Neural-network predictions for possibly hypothetical materials:

## Fm-3m CdO(100) on Pnma YScO3(001)
ML-r²SCAN+rVV10 with HSE06 band edges results
VBO (CdO − YScO₃): -0.02 eV

## orthorhombic KCuO₂(110) on cubic Ge(110)
ML-r²SCAN+rVV10 with HSE06 band edges results
VBO (KCuO₂ − Ge): -2.56 eV

## Amm2 BaTiO3(010) on Cmcm Ca3VN3(100)
ML-r²SCAN+rVV10 with HSE06 band edges results
VBO (BaTiO₃ − Ca₃VN₃): -3.06 eV

## Pnma ScAlO3(100) on Fd-3m Si(100)
ML-r²SCAN+rVV10 with HSE06 band edges results
VBO (ScAlO₃ − Si): -4.18 eV